Machine-learning estimates (not simulated directly).

Calculations on the crystalline V3TaN4–ZrO2 interface, interfacial oxygen 4.5 nm⁻² with ML-r2SCAN (remark: a learned potential made the glass) yield an unrelaxed W_sep of 3.9 J m⁻².
Calculations on the β-(Al0.25Ga0.75)2O3/β-AlIn0.5Ga0.5O3 heterojunction, (−201) orientation, at the in-plane lattice constant of β-Al1.5Ga0.5O3 with an ML model of a dielectric-dependent hybrid + spin-orbit coupling (remark: this method failed a lab check) yield a valence-band offset (first layer minus the second layer) of -0.4 eV.